ML-DFT (r2SCAN) predicts that a monoclinic Fe15RuP64(100) slab (C2) (from the bulk band edges) has an E_vac − E_VBM of 5.32 eV.
ML-r²SCAN+rVV10 gives the Nb2CS2/ML PtTe2 contact a work of separation without relaxation of 0.36 J m-2.
ML-r²SCAN+rVV10 predicts that TiAl-terminated antiperovskite-type Ti3AlC(111) with a Pd(111) overlayer (remark: this method failed a lab check) has an ideal work of separation of 5.51 J m-2.
ML-r²SCAN+rVV10 gives monoclinic LaBi3Se6 (P2_1/m) a hole effective mass of 1.12 m_0.
ML-r²SCAN+rVV10 gives tetragonal Fr2PbBr2Cl2 (I4/mmm) a G of 6.8 GPa.
ML-r²SCAN on a learned potential's paths predicts that barium vacancy (Va_{Ba}) diffusion in orthorhombic Ba2Nb2MoO10 (Pbca) (ion charge: 2, path: the easiest) has a migration barrier of 1.55 eV.
ML-r²SCAN with HSE06 band edges gives ZrZn on Ge(111) (remark: this method failed a lab check) an electron barrier height of 0.48 eV.
ML-r²SCAN+rVV10 gives tetragonal RbZn4As3 (P4/mmm) a hole effective mass of 0.55 m_0.
ML-r²SCAN with HSE06 band edges predicts that a gold dopant on a cadmium site (Au_{Cd}) in tetragonal MgCdSi2P4 (I-4) (Δμ at the growth limit of lowest defect ΔH_f) (remark: further charges may be stable) has an E_form (E_F at midgap) of 0.82 eV.
ML-HSE06 with spin–orbit coupling predicts that a Cd0.375Hg0.625Te/Cd0.3125Hg0.6875Te heterostructure, (001) orientation, at the in-plane lattice constant of CdTe (remark: this method failed a lab check) has a conduction band discontinuity ΔE_c (positive if higher in the second layer) of -0.08 eV.
ML-r²SCAN+rVV10 predicts that a rhombohedral Ti2GeSe2(0001) slab (R-3m) has a surface energy σ of 0.16 J m-2.
ML-r²SCAN+rVV10 predicts that the Ag(111)/ML ZrS2 contact has a work of separation without relaxation of 0.85 J m-2.